Machine-learning estimates, not calculations

ML-predicted r2SCAN+rVV10 run on rhombohedral MoS2 (0001) covered by monoclinic NbTe2 (20-1) (remark: this method failed a lab check: work of separation) finished: interfacial work of separation = 0.28 J/m²
ML-predicted r2SCAN+rVV10 run on V (110) on top of W-terminated W2B (001) (remark: this method has passed no lab check, and failed one on pairs that react) finished: interfacial work of separation = 6.12 J/m²